Machine-learning estimates, not calculations

1. Au(001) on MoN-ended MoN(11−20) (δ-MoN structure): surrogate r²SCAN+rVV10 (remark: this method has passed no lab check, and failed one on pairs that react) interface separation energy 2.56 J/m2
2. γ-Ni(100)/titanium disilicide (010) [Fddd] interface: surrogate r²SCAN+rVV10 work of separation per unit area 4.58 J/m2
3. β-YF3-structured yttrium fluoride (001) with a silver(001) overlayer: surrogate r²SCAN+rVV10 (remark: this method failed a lab check: a work of adhesion's change between two substrates) interface separation energy 0.55 J/m2
4. β-Co(111)/hexagonal molybdenum disulfide (0001) interface: surrogate r²SCAN+rVV10 (remark: this method failed a lab check: work of separation) work of separation per unit area 1.27 J/m2
5. face-centered cubic aluminum(111)/rhombohedral ZnPdF6(0001) interface: surrogate r²SCAN+rVV10 (remark: this method failed a lab check: work of separation) work of separation per unit area 5.15 J/m2
6. hexagonal palladium monotelluride (0001)/tetragonal Nb5Ge3(110) interface: surrogate r²SCAN+rVV10 work of separation per unit area 3.29 J/m2
7. orthorhombic chrome carbide (100)/cubic silicon(110) interface: surrogate r²SCAN+rVV10 (remark: this method failed a lab check: work of separation) work of separation per unit area 3.5 J/m2
8. full-Heusler Co2MnAl(100)/hexagonal Al5C3N(0001) interface: surrogate r²SCAN+rVV10 (remark: this method failed a lab check: work of separation) work of separation per unit area 2.37 J/m2
9. tetragonal BaNb4O6(001)/cubic lutetium monosulfide (100) interface: surrogate r²SCAN+rVV10 work of separation per unit area 1.74 J/m2
10. cubic ScPt(110)/hexagonal PtSb(10-10) interface: surrogate r²SCAN+rVV10 work of separation per unit area 2.16 J/m2
11. face-centered cubic actinium(100)/cubic antiperovskite Na3OCl(100) interface: surrogate r²SCAN+rVV10 (remark: this method failed a lab check: work of separation) work of separation per unit area 1.22 J/m2
12. I4/mmm TiGa3(001) on Cmc21 BaMgF4(010): surrogate r²SCAN+rVV10 (remark: this method failed a lab check: work of separation) work of separation per unit area 0.52 J/m2
13. cubic YbHg(111)/hexagonal tungsten diselenide (0001) interface: surrogate r²SCAN+rVV10 (remark: this method failed a lab check: work of separation) work of separation per unit area 0.97 J/m2
14. scheelite-structured strontium molybdate (112) with an antimony(0001) overlayer: surrogate r²SCAN+rVV10 (remark: this method failed a lab check: a work of adhesion's change between two substrates) interface separation energy 0.32 J/m2
15. I4/mmm VNi3(112) on R-3m Ba3V2O8(0001): surrogate r²SCAN+rVV10 (remark: this method failed a lab check: work of separation) work of separation per unit area 0.91 J/m2
16. P213 CoSi(110) on Pnma NdRhO3(100): surrogate r²SCAN+rVV10 (remark: this method failed a lab check: work of separation) work of separation per unit area 2.82 J/m2